Rough figures, taken from calculations and perturbed at random

With approximate HSE06, we obtain for a nearest-neighbor pair of a V_Si vacancy and a vacancy on the Si site in silicon an energy of the -1/-2 transition below the conduction band bottom of 0.04 eV.
With approximate HSE06, we obtain for a calcium atom occupying a tin site in rutile SnO2 a transition level below conduction band (+1/0) of 2.48 eV.
Calculations on Cl in interstitial configuration with charge +1 in fluorite CaF2 with approximate HSE06 yield a hopping barrier for long-range diffusion (in all three dimensions) of 1.36 eV.
With approximate HSE06, we obtain for the Ge_La-Si_La pair in hexagonal La2O3 (P-3m1) (remark: some electrons of Ge_La–Si_La(-4) may be the host's own; Ge_La–Si_La(-4) may not be converged; the host may rearrange around Ge_La–Si_La(-4)) a binding energy (positive if they attract) (Fermi level at the conduction band's bottom) of -0.46 eV.
With approximate HSE06, we obtain for a vacancy left by a missing O atom directly beside F on the O sublattice in MgO (Fm-3m) (remark: at or just beyond a band edge in HSE06) a E(+1/0) − E_VBM of 6.98 eV.
Calculations on the +1 state of the Co interstitial in Sc2O3 (Ia-3) (bixbyite, unpaired electrons: 2) with approximate HSE06 yield a migration barrier (in all three dimensions) of 1.54 eV.
With approximate HSE06, we obtain for the H interstitial directly beside a single C atom replacing Ge in diamond-cubic Ge (Fd-3m) a binding energy of the neutral pair of 1.67 eV.
With approximate HSE06, we obtain for a nearest-neighbor pair of a missing Si atom and an O_N substitution in β-Si3N4 (remark: the host may rearrange around O_N–v_Si(0); O_N–v_Si can rearrange into a lower defect; v_Si can rearrange into a lower defect) a defect-pair binding energy for O_N(+1) + v_Si(-1) → O_N–v_Si(0) of 2.88 eV.
Calculations on the W_In-V_In pair in bixbyite In2O3 with approximate HSE06 yield a binding energy (positive if they attract) (between neutral defects) of 5.65 eV.
With approximate HSE06, we obtain for Cl replacing a C atom paired with P on the Si site in 4H-SiC a ε(+3/+2) − E_V of 0.87 eV.
Calculations on In on Ga's site next to interstitial H in β-Ga2O3 with approximate HSE06 (remark: at or just beyond a band edge in HSE06) yield a +1/-1 level, VBM-referenced of 4.7 eV.
With approximate HSE06, we obtain for Hf in place of one Al atom next to a N atom occupying an O site in rhombohedral LaAlO3 (R-3c) a binding energy (positive if they attract) (Hf_Al(+1) + N_O(+1) → Hf_Al–N_O(+2)) of -0.27 eV.
Calculations on Cl on O's site next to interstitial O in alpha-Al2O3 with approximate HSE06 (remark: at or just beyond a band edge in HSE06) yield a E_C − ε(-1/-3) of -0.11 eV.
With approximate HSE06, we obtain for Si occupying one Hf site adjacent to Ti on the Hf sublattice in hafnon, HfSiO4 a ε(+1/0) − E_V of 0.94 eV.
Calculations on Au(i) [-1] in BN (zinc-blende) with approximate r2SCAN yield a kinetic barrier to long-range diffusion (in all three dimensions) of 5.18 eV.
Calculations on a single Li interstitial with a single Mg atom replacing Si as its nearest neighbour in α-quartz SiO2 (P3221) with approximate HSE06 yield a complex binding energy, Mg_Si(-1) + Li_i(+1) → Mg_Si–Li_i(0) of 1.86 eV.
With approximate HSE06, we obtain for a complex of Nb on the Hf site and the O vacancy in monoclinic HfO2 (P21/c) an association energy for Nb_Hf(-1) + v_O(-1) → Nb_Hf–v_O(-2) of 0.61 eV.
Calculations on a single H interstitial in the first coordination shell of interstitial H in Si2N2O (Cmc21) with approximate HSE06 yield a binding energy (positive if they attract) (H_i(-1) + H_i(+1) → H_i–H_i(0)) of 3.32 eV.
With approximate HSE06, we obtain for a single Se vacancy directly beside N occupying one Se site in zinc-blende ZnSe an energy of the +1/-1 transition below the conduction band bottom of 0.75 eV.
Calculations on Ge occupying one Y site as a nearest neighbour of substitutional N on the O site in bixbyite Y2O3 with approximate HSE06 yield a transition level above valence band (+3/+1) of 1.9 eV.
With approximate HSE06, we obtain for the Si_Hf-Si_Hf complex in Hf0.5Zr0.5O2 in hafnia's polar orthorhombic form, with Hf and Zr in alternate (001) planes a neutral-state association energy of 1.23 eV.
With approximate HSE06, we obtain for the Si_Zr substitutional defect immediately neighbouring interstitial O in monoclinic ZrO2 a neutral-state association energy of 0.73 eV.
With approximate HSE06, we obtain for an extra, interstitial H atom beside an O_S substitution in 2H-MoS2 (P63/mmc) a charge-neutral pair binding energy of 1.26 eV.
With approximate HSE06, we obtain for C occupying one As site and the N-on-As substitution side by side in zinc-blende GaAs a binding energy (attraction positive) for C_As(-1) + N_As(0) → C_As–N_As(-1) of 0.13 eV.
Calculations on Y occupying one Ti site with substitutional Y on the Ti site as its nearest neighbour in anatase (TiO2) with approximate HSE06 yield a -1/-2 charge-state transition energy above the VBM of 1.16 eV.
Calculations on interstitial Sb with charge +5 in tetragonal SrTiO3 with approximate r2SCAN yield a diffusion barrier (in all three dimensions) of 3.47 eV.
With approximate HSE06, we obtain for a complex of iron substituting for gallium and a Sn_Ga substitution in wurtzite GaN an association energy for Fe_Ga(0) + Sn_Ga(+1) → Fe_Ga–Sn_Ga(+1) of 0.57 eV.
Calculations on Si on Ga's site next to interstitial H in InGaZnO4 (P2/m) (an ordered alloy) with approximate HSE06 yield an energy released by the reaction Si_Ga(+1) + H_i(+1) → Si_Ga–H_i(+2) of -0.16 eV.
Calculations on the H_i-H_i complex in ZrSiO4 (I41/amd) with approximate HSE06 yield an energy lowering upon pairing, H_i(-1) + H_i(-1) → H_i–H_i(-2) of -0.56 eV.
Calculations on the interstitial B atom in the +1 charge state in GaSb (F-43m) (zinc-blende) with approximate HSE06 yield a rate-limiting migration barrier (in all three dimensions) of 0.52 eV.
With approximate r2SCAN, we obtain for Ni migration by the vacancy mechanism in Pt (Fm-3m) (fcc, on Pt's site, paired with a vacancy of Pt) an energy barrier for diffusion (excluding formation) (in all three dimensions) of 0.61 eV.
With approximate r2SCAN, we obtain for Cr atom at an interstitial site with charge 0 in SnO (P4/nmm) (tetragonal, unpaired electrons: 2) (remark: At the lowest form or the saddle a carrier is only weakly bound, and spreads over much of the supercell; If the spin changes on the way, to 4 unpaired electrons, the barrier in r2SCAN in the smaller cell could be as low as 1.52 eV) a hopping barrier for long-range diffusion (within the (0 0 1) plane) of 1.98 eV.